# Estimates from a network trained on simulations for possibly hypothetical materials

We ran ML-HSE06 on SrGa2Se4 (Cccm) and found that its electronic polarizability volume is 27.5 Å³ per formula unit.
When Ba2SrCa2O5 (Immm) is calculated with ML-HSE06, the electronic polarizability volume is 19.2 Å³ per formula unit.
When Cu2GeS3 (Cmc21) is calculated with ML-r2SCAN, the electronic polarizability volume is 19.6 Å³ per formula unit.
When Nb5Al2Bi3O20 (Cc) is calculated with ML-HSE06, the electronic polarizability volume is 46.4 Å³ per formula unit.
We ran ML-HSE06 on Ba2B2Se5 (P1) and found that its electronic polarizability volume is 33.6 Å³ per formula unit.
We ran ML-HSE06 on SrAl2GeO6 (C2/c) and found that its electronic polarizability volume is 11.9 Å³ per formula unit.
We ran ML-r2SCAN on Ba3Dy4O9 (R32) and found that its electronic polarizability volume is 31.9 Å³ per formula unit.
When LaCd2O2(TaO4) (Cmc21) is calculated with ML-HSE06, the electronic polarizability volume is 18.7 Å³ per formula unit.
We ran ML-r2SCAN+U and HSE06 on Ce2ZrZn2CoF18 (R-3) and found that its electronic polarizability volume is 25.8 Å³ per formula unit.
When Sc2In2GaCo2B4O16 (P212121) is calculated with ML-HSE06, the electronic polarizability volume is 29.6 Å³ per formula unit.
We ran ML-r2SCAN on CsTaOCl4 (Ibca) and found that its electronic polarizability volume is 19.6 Å³ per formula unit.
When PtOF2 (Pca21) is calculated with ML-r2SCAN and r2SCAN+rVV10, the electronic polarizability volume is 6.51 Å³ per formula unit.
We ran ML-HSE06 on PtTa2O6 (Immm) and found that its electronic polarizability volume is 15.1 Å³ per formula unit.
When Ba2Fe(BiO3)2 (P-1) is calculated with ML-r2SCAN+U and HSE06, the electronic polarizability volume is 26.4 Å³ per formula unit.
We ran ML-HSE06 on MnIn2CuF12 (Fddd) and found that its electronic polarizability volume is 16.7 Å³ per formula unit.
We ran ML-HSE06 on Ca3Sc4O9 (P21) and found that its electronic polarizability volume is 23.0 Å³ per formula unit.